Estimates from a network trained on simulations for known or invented materials (not simulated directly)

Q: What does ML-r2SCAN+rVV10 give for Rb3SbSe4 in I-43m?
A: The bulk modulus is 16.9 GPa.

Q: What does ML-r2SCAN with HSE06's shift give for non-crystalline BSiZrOxNy (B:Si:Zr = 49:33:18, O:N = 50:50) (remark: a learned potential made the glass; this method failed a lab check)?
A: The estimated Tauc gap is 3.82 eV.

Q: What does ML-r2SCAN+rVV10 give for Ti5Al2C3(0001) on Pd(111), fit 3 (remark: this method failed a lab check)?
A: The work of separation is 5.68 J/m².

Q: What does ML-r2SCAN+rVV10 give for orthorhombic SrSe2 in Pnma?
A: The mean electron mass is 0.36 m_e.

Q: What does ML-r²SCAN give for monoclinic AlS in P2/m?
A: The bulk modulus is 22.8 GPa.

Q: What does ML-r2SCAN+rVV10 give for rhombohedral Yb4ZnCdSe8 in R3m?
A: The energy of formation is -1.51 eV/atom.

Task: estimate the ML-r²SCAN result for Ba3NiSe5 in I4/mcm.
Answer: shear modulus 19.5 GPa

Q: What does ML-r²SCAN give for monoclinic Mg8RhGa2 in C2/m?
A: The estimated band gap is 0.00 eV.

Q: What does ML-r²SCAN give for the rhombohedral Sc3MgAg4 (01-15) surface in R-3m?
A: The work function is 3.44 eV.

Q: What does ML-r²SCAN give for orthorhombic Sr3Ca4Zr3Si16Ni6 in Cmcm?
A: The energy of formation is -0.64 eV/atom.

Q: What does ML-HSE give for the (10-1) surface of Ca3C2O7 in P21/c (from the bulk band edges)?
A: The ionization energy is 6.86 eV.

Q: What does ML-r2SCAN+rVV10 give for a neutral Va_Te center in monoclinic Ge3SbTe2 in C2/c (Te-rich conditions)?
A: The defect formation energy is 1.20 eV.

Task: estimate the ML-r2SCAN+rVV10 result for the VTe2/monolayer ZrNCl junction.
Answer: unrelaxed work of separation 0.24 J/m²

Q: What does ML-r2SCAN with HSE06's shift give for non-crystalline Al0.4Ti0.36Hf0.24O1.8 (remark: a learned potential made the glass; this method failed a lab check)?
A: The estimated Tauc gap is 4.28 eV.

Q: What does ML-r²SCAN give for orthorhombic Ga5Rh2Au in Pbam?
A: The plasma frequency is 4.56 eV.

Q: What does ML-HSE06 + spin-orbit coupling give for CdS0.75Te0.25/AlAs0.125Sb0.875 on GaSb(001) (remark: this method failed a lab check)?
A: The electron barrier from the first layer into the second is 1.11 eV.